Estimated by a model fitted to DFT

## h-BN (P63/mmc), Ba on B's site next to F on N's site
ML-HSE06 results
remark: shallow levels aren't counted
transition level for 0/-1 relative to the VBM: 4.11 eV

## quartz-type GeO2, substitutional S on the O site paired with a single H interstitial at nearest-neighbour distance
ML-estimated HSE06 results
remark: shallow levels aren't counted
+1/-1 level, VBM-referenced: 4.6 eV

## WSe2, Hf atom at an interstitial site [+2], bulk 2H
ML-r2SCAN results
activation energy for migration: 1.7 eV

## monoclinic Ga2O3, Al on the Ga sublattice directly beside one N atom in place of a host O atom
surrogate HSE06 results
defect-pair binding energy for Al_Ga(0) + N_O(+4) + h⁺ → Al_Ga–N_O(+5): -0.53 eV

## SnO2 (P42/mnm), interstitial Cr diffusion, rutile, charge +2
estimated r2SCAN results
migration barrier: 0.76 eV

## monoclinic HfO2 (P21/c), F on O's site next to Te on O's site
surrogate HSE06 results
binding energy associated with F_O(+1) + Te_O(+4) → F_O–Te_O(+5): -0.42 eV

## cubic Y2O3, single C interstitial as a nearest neighbour of a single Si atom replacing Y
ML-HSE06 results
remark: shallow levels aren't counted
-1/-3 level, VBM-referenced: 5.11 eV

## zinc-blende AlAs, P atom occupying an Al site paired with a missing Al atom
ML-estimated HSE06 results
binding energy associated with P_Al(+1) + v_Al(-2) → P_Al–v_Al(-1): 1.93 eV

## β-Si3N4, Be_Si substitution paired with the silicon vacancy
surrogate HSE06 results
neutral binding energy: 1.79 eV

## YOF, Br interstitial carrying total charge +1, rhombohedral
ML-predicted r2SCAN results
kinetic barrier to long-range diffusion: 1.21 eV

## 4H-SiC (P63mc), Cl on C's site next to O on C's site
estimated HSE06 results
binding energy in the neutral charge state: 1.25 eV

## monoclinic ZrO2 (P21/c), W on Zr's site next to interstitial F
surrogate HSE06 results
fixed-charge binding energy for W_Zr(-1) + F_i(-1) → W_Zr–F_i(-2): -0.05 eV

## bulk 2H-MoS2, complex of Mn at a Mo site and Ti replacing a Mo atom
ML-predicted HSE06 results
binding energy (positive if they attract) (Mn_Mo(0) + Ti_Mo(-2) → Mn_Mo–Ti_Mo(-2)): 0.01 eV

## ZnSe (F-43m), Pd atom at an interstitial site with charge +2, zinc-blende
ML-r2SCAN results
long-range migration barrier: 0.65 eV

## zinc-blende GaAs (F-43m), Fe replacing a Ga atom next to Zn at a Ga site
ML-HSE06 results
remark: shallow levels aren't counted
transition level above valence band (0/-1): 0.16 eV

## HfZrO4, +3 state of interstitial Mn, ordered ferroelectric
ML-predicted HSE06 results
energy barrier for diffusion (excluding formation): 2.23 eV